{"compound": "Ba₁₃O₁₂", "space_group": "Immm", "system": "(010) face", "method": "ML-DFT (r2SCAN)", "WF [eV]": 2.34}
{"compound": "KY₄Ge₅", "space_group": "Cmcm", "system": "(131) face", "method": "ML-DFT (PBEsol)", "WF [eV]": 3.23}
{"compound": "Ta8Cr4Fe6Co3", "space_group": "R-3m", "system": "(01-12) surface", "method": "ML-DFT (r2SCAN)", "WF [eV]": 4.28}
{"compound": "ReRuB", "space_group": "Pnma", "system": "(101) face", "method": "ML-DFT (r2SCAN)", "WF [eV]": 4.87}
{"compound": "PdGe₃", "space_group": "Im3̄", "system": "(100) face", "method": "ML-DFT (r2SCAN)", "WF [eV]": 4.62}
{"compound": "Ho₂GaCu₂Ag₂Pb", "space_group": "Fm3̄m", "system": "(211) face", "method": "ML-DFT (r2SCAN)", "WF [eV]": 3.71}
{"compound": "CaGdIn₂Cu₅", "space_group": "Fmm2", "system": "(100) face", "method": "ML-DFT (r2SCAN)", "WF [eV]": 3.64}
{"compound": "Sr₂Pd₂In", "space_group": "C2/c", "system": "(110) face", "method": "ML-DFT (r2SCAN)", "WF [eV]": 2.34}
{"compound": "Y₂Ga₂Al", "space_group": "Immm", "system": "(103) face", "method": "ML-DFT (r2SCAN)", "WF [eV]": 3.72}
{"compound": "PtAg", "space_group": "P-6m2", "system": "(11-22) surface", "method": "ML-DFT (r2SCAN)", "WF [eV]": 4.79}
{"compound": "Co₂Ni₈Pt", "space_group": "C2/m", "system": "(201) face", "method": "ML-DFT (r2SCAN)", "WF [eV]": 4.68}
{"compound": "Ba2YSn2N2", "space_group": "P21/m", "system": "(100) surface", "method": "ML-DFT (r2SCAN)", "WF [eV]": 3.04}
{"compound": "ZrZn₂", "space_group": "P6₂22", "system": "(112̄1) face", "method": "ML-DFT (r2SCAN)", "WF [eV]": 4.05}
{"compound": "Sr₂OsO₄", "space_group": "I4₁/acd", "system": "(101) face", "method": "ML-DFT (r2SCAN)", "WF [eV]": 2.81}
{"compound": "MgIn5Sn4", "space_group": "P4/mmm", "system": "(101) surface", "method": "ML-DFT (r2SCAN)", "WF [eV]": 3.99}
{"compound": "SrLaIr", "space_group": "P2₁/m", "system": "(111) face", "method": "ML-DFT (r2SCAN)", "WF [eV]": 2.62}
{"compound": "CaZnGa₂Al", "space_group": "I4̄m2", "system": "(001) face", "method": "ML-DFT (r2SCAN)", "WF [eV]": 3.13}
{"compound": "Mn2GaSi", "space_group": "P4/mmm", "system": "(103) surface", "method": "ML-DFT (r2SCAN)", "WF [eV]": 4.38}
{"compound": "NbRh4Ga3", "space_group": "F-43m", "system": "(111) surface", "method": "ML-DFT (r2SCAN)", "WF [eV]": 4.85}
{"compound": "CaTa9P2Pt8Pb3", "space_group": "Imma", "system": "(100) surface", "method": "ML-DFT (r2SCAN)", "WF [eV]": 4.05}
{"compound": "MgHf₂Ni₉", "space_group": "P4/mmm", "system": "(113) face", "method": "ML-DFT (r2SCAN)", "WF [eV]": 4.47}
{"compound": "NaVSeS₂", "space_group": "P6₃/mmc", "system": "(101̄2) face", "method": "ML-r2SCAN+rVV10", "WF [eV]": 5.34}
{"compound": "TiFe2Pt9", "space_group": "P4/mmm", "system": "(110) surface", "method": "ML-DFT (PBEsol)", "WF [eV]": 5.02}
{"compound": "IrHgTa3", "space_group": "Pm-3m", "system": "(310) surface", "method": "ML-DFT (r2SCAN)", "WF [eV]": 4.21}